Estimates, from a fitted model

ML-estimated band gap energy [eV]
Gd2Te0.09S2.91: 2.40
K2.94Ni0.06Sb: 1.01
PdSe1.9S0.1: 0.62
TeCO3: 3.98
monoclinic P5IS7 [P21/c]: 2.60
monoclinic AgSeO4 [P21/c]: 1.15
Ce0.95Gd0.05O2: 3.20
Na0.3K0.7Ti2N3: 1.61